Formula, Space group, Case, Functional, Result
Sc2ZnS4 thiospinel, -, at 300 K, ML-r2SCAN, κ_L (isotopically pure) 9 W/(m K)
WZnMnO6, P-31c, at 300 K, ML-r2SCAN+U, κ_L (isotopically pure) 5 W/(m K)
Zn2MgO3, Imm2, temperature: 300, ML-r2SCAN, "κ_L (avg., isotopically pure, 300 K, r2SCAN-BTE) 38 W/(m K)"
NiZnK2F6, Fm-3m, at 300 K, ML-r2SCAN+U, κ_L (isotopically pure) 3.1 W/(m K)